Surrogate-model predictions

ML-predicted HSE06 run on monoclinic HfO2, B on Hf's site next to C on O's site finished: binding energy (attraction positive) for B_Hf(-1) + C_O(+6) → B_Hf–C_O(+5) = 4.26 eV